Values estimated by a neural network for real and hypothetical materials (not first-principles results):

* Sr3Ga3SbTh2O14 (P321): ML-DFT-r2SCAN average linear thermal expansivity at T = 300 K 7.9 10⁻⁶/K
* NiAgIn4 (P4/nbm), (111) surface: ML-DFT-r2SCAN WF 4.10 eV
* monoclinic C₁₀H₂₂N₄S₂ (P2₁/c, #14): ML-DFT-HSE06 ε_∞ 2.72
* Rb2CdSiTe2Se2 (Fmm2): ML-DFT-HSE06 estimated E_gap 2.39 eV
* tetragonal lithium metaperiodate (LiIO₄) (I4₁/a, #88): ML-DFT-r2SCAN ε_s 8.2
* 1L-SnS₂/NbC (100) interface: ML-r2SCAN+rVV10 with HSE06 band edges (remark: this method failed a lab check) n-type barrier height 0.14 eV
* Mg48Nb16Zn7Ge (P4/nmm): ML-DFT-r2SCAN B_0 60 GPa
* amorphous Hf71Sr29 oxide: ML-r2SCAN+rVV10 (remark: a learned potential made the glass) mass per unit volume 7.87 g cm⁻³
* Pm-3m Mg3NF3(100) on I-42d CdSnP2(110): ML-r2SCAN+rVV10 with HSE06 band edges valence band offset E_v(Mg₃NF₃) − E_v(CdSnP₂) -1.81 eV
* V₃Pd contact to 4H-SiC (0001): ML-DFT-r2SCAN interface energy E_int 1.42 J/m^2
* orthorhombic Rb₃TaTe₂O₂ (Fmm2, #42): ML-r2SCAN+rVV10 hole mass 1.07 mₑ
* rhombohedral B₃AsO₆ (R3, #146): ML-r2SCAN, quasi-harmonic to first order mean linear thermal expansion coefficient at 300 K from r2SCAN 10.6 10⁻⁶/K